MgGaBO<sub>4</sub> in Cmcm, no. 63
functional: ML-DFT-r2SCAN
r2SCAN band gap without spin-orbit coupling: 3.92 eV

LiGaCl<sub>4</sub> in P2<sub>1</sub>2<sub>1</sub>2<sub>1</sub>, no. 19
functional: ML-DFT-r2SCAN
r2SCAN band gap without spin-orbit coupling: 5.20 eV

Cs<sub>12</sub>LiAgAu<sub>4</sub>I<sub>6</sub> in P4/n, no. 85
functional: ML-DFT-r2SCAN
r2SCAN band gap without spin-orbit coupling: 1.29 eV

C16H13NO3S in P-1
functional: ML-DFT-r2SCAN
r2SCAN band gap without spin-orbit coupling: 2.96 eV

CaY<sub>7</sub>CuTeSe<sub>9</sub>S<sub>2</sub> in Cmcm, no. 63
functional: ML-DFT-r2SCAN
r2SCAN band gap without spin-orbit coupling: 1.08 eV

CuS<sub>2</sub>Cl in P2<sub>1</sub>/c, no. 14
functional: ML-DFT-r2SCAN
r2SCAN band gap without spin-orbit coupling: 0.89 eV

W<sub>10</sub>H<sub>8</sub>Br<sub>2</sub>CdI<sub>2</sub>N<sub>2</sub> in P2<sub>1</sub>/c, no. 14
functional: ML-DFT-r2SCAN
r2SCAN band gap without spin-orbit coupling: 0.98 eV

Ba<sub>2</sub>CaAs<sub>2</sub> in P-3m1, no. 164
functional: ML-DFT-r2SCAN
r2SCAN band gap without spin-orbit coupling: 0.64 eV

Hf<sub>4</sub>Co<sub>3</sub>Si<sub>2</sub>H<sub>33</sub>N<sub>6</sub> in P-42m, no. 111
functional: ML-DFT-r2SCAN
r2SCAN band gap without spin-orbit coupling: 1.58 eV

K<sub>2</sub>Na<sub>2</sub>GeTe<sub>4</sub> in Fddd, no. 70
functional: ML-DFT-r2SCAN
r2SCAN band gap without spin-orbit coupling: 0.93 eV

CsSc(SO<sub>3</sub>)(SO<sub>4</sub>) in R-3m, no. 166
functional: ML-DFT-r2SCAN
r2SCAN band gap without spin-orbit coupling: 4.64 eV

AgBiPtSe<sub>3</sub> in P2<sub>1</sub>2<sub>1</sub>2<sub>1</sub>, no. 19
functional: ML-DFT-r2SCAN
r2SCAN band gap without spin-orbit coupling: 0.65 eV

MnY2GeO6 in R3
functional: ML-DFT-r2SCAN
r2SCAN band gap without spin-orbit coupling: 2.60 eV

C<sub>2</sub>H<sub>2</sub>BNF<sub>4</sub> in P2<sub>1</sub>, no. 4
functional: ML-DFT-r2SCAN
r2SCAN band gap without spin-orbit coupling: 6.59 eV

CsSi<sub>3</sub>SbMoO<sub>12</sub> in P-1, no. 2
functional: ML-DFT-r2SCAN
r2SCAN band gap without spin-orbit coupling: 3.30 eV

NaLiTiAg2Se4 in I-42m
functional: ML-DFT-r2SCAN
r2SCAN band gap without spin-orbit coupling: 1.50 eV

NaPbNpO<sub>5</sub> in C2/c, no. 15
functional: ML-DFT-r2SCAN
r2SCAN band gap without spin-orbit coupling: 1.30 eV

NaLiPb<sub>2</sub>I<sub>6</sub> in R3, no. 146
functional: ML-DFT-r2SCAN
r2SCAN band gap without spin-orbit coupling: 3.04 eV

C<sub>2</sub>H<sub>3</sub>CsN<sub>3</sub>O<sub>4</sub>Re in P-1, no. 2
functional: ML-DFT-r2SCAN
r2SCAN band gap without spin-orbit coupling: 4.13 eV

NaLiHgO<sub>2</sub> in Aea2, no. 41
functional: ML-DFT-r2SCAN
r2SCAN band gap without spin-orbit coupling: 2.08 eV

NaSrP in P-62m, no. 189
functional: ML-DFT-r2SCAN
r2SCAN band gap without spin-orbit coupling: 1.69 eV

B7H12Li2O11S in P-1
functional: ML-DFT-r2SCAN
r2SCAN band gap without spin-orbit coupling: 4.14 eV

Mg5Se4S in P3m1
functional: ML-DFT-r2SCAN
r2SCAN band gap without spin-orbit coupling: 3.28 eV

Na<sub>2</sub>SeBr<sub>6</sub> in P4/mnc, no. 128
functional: ML-DFT-r2SCAN
r2SCAN band gap without spin-orbit coupling: 2.20 eV

K<sub>2</sub>TiTeO<sub>6</sub> in R3, no. 146
functional: ML-DFT-r2SCAN
r2SCAN band gap without spin-orbit coupling: 3.02 eV

Rb<sub>2</sub>SrTaO<sub>3</sub>F<sub>3</sub> in R3m, no. 160
functional: ML-DFT-r2SCAN
r2SCAN band gap without spin-orbit coupling: 4.89 eV

LaYMo<sub>2</sub>N<sub>6</sub> in Pc, no. 7
functional: ML-DFT-r2SCAN
r2SCAN band gap without spin-orbit coupling: 1.20 eV

Tl<sub>2</sub>SeS<sub>4</sub> in C2/m, no. 12
functional: ML-DFT-r2SCAN
r2SCAN band gap without spin-orbit coupling: 0.83 eV

RbY(SO<sub>4</sub>)<sub>2</sub> in P-3, no. 147
functional: ML-DFT-r2SCAN
r2SCAN band gap without spin-orbit coupling: 6.36 eV

C<sub>20</sub>H<sub>24</sub>Cl<sub>4</sub>S<sub>2</sub>O<sub>4</sub>Au in P-1, no. 2
functional: ML-DFT-r2SCAN
r2SCAN band gap without spin-orbit coupling: 1.13 eV

CaPaCl<sub>6</sub> in C2/m, no. 12
functional: ML-DFT-r2SCAN
r2SCAN band gap without spin-orbit coupling: 1.37 eV

Cu<sub>4</sub>Ga<sub>3</sub>AlS<sub>8</sub> in P1, no. 1
functional: ML-DFT-r2SCAN
r2SCAN band gap without spin-orbit coupling: 1.47 eV